Surrogate-model predictions

monoclinic HfO2 (P21/c), Re on Hf's site next to Si on Hf's site by estimated HSE (remark: shallow levels aren't counted) -> double acceptor level (-1/-2) above Ev 4.93 eV
SiC (P63mc), Mo migration by the vacancy mechanism, 4H, on Si's site, paired with a vacancy of Si, charge +1 by ML-r²SCAN -> migration barrier 5.42 eV